# Approximate values from a learned model for possibly hypothetical materials (not simulated directly)

We ran ML-r²SCAN+rVV10 on triclinic FrTaSiO5 [P-1] and found that its average electron effective mass is 1.30 mₑ.